Properties predicted by machine learning for materials that may not exist (not calculations)

Within ML-r²SCAN, the point defect $\mathrm{V_{Ni}}$ (q = 0) in Hf$_2$Ni$_2$Ti in P4/mbm, no. 127 (in the nickel-rich limit) is found to have a formation energy E$_f$ of 1.8 eV.
Within ML-r2SCAN+rVV10, the point defect $\mathrm{V_{Ge}}$ (q = 0) in GeTe$_7$Y$_4$ in P$\bar{3}$m1, no. 164 (in the germanium-rich limit) is found to have a formation energy E$_f$ of 0.5 eV.
A neutral B vacancy in Ta11WB6 in Cm (B-rich) was studied in ML-r²SCAN, where its formation energy E$_f$ equals 3.1 eV.
Within ML-r²SCAN, the point defect $\mathrm{V_{Co}}$ (q = 0) in CoIrTc$_2$ in Cmcm, no. 63 (in the cobalt-rich limit) is found to have a formation energy E$_f$ of 2.4 eV.
The point defect $\mathrm{V_{Fe}}$ (q = 0) in Al$_8$Co$_6$Fe$_3$Ga$_{13}$Mn$_3$ in R$\bar{3}$m, no. 166 (in the iron-rich limit) was studied in ML-r²SCAN, where its formation energy E$_f$ equals 0.2 eV.
Within ML-r²SCAN, the point defect $\mathrm{V_{Si}}$ (q = 0) in Ca$_3$N$_4$O$_9$Si$_6$ in P3, no. 143 (in the silicon-rich limit) is found to have a formation energy E$_f$ of 10.5 eV.
The point defect $\mathrm{V_{Y}}$ (q = 0) in MgTcY in Fm$\bar{3}$m, no. 225 (in the yttrium-rich limit) was studied in ML-r²SCAN, where its formation energy E$_f$ equals 2.6 eV.
A neutral Mn vacancy in TaMnGe in P-62m (Mn-rich) was studied in ML-r²SCAN, where its formation energy E$_f$ equals 1.3 eV.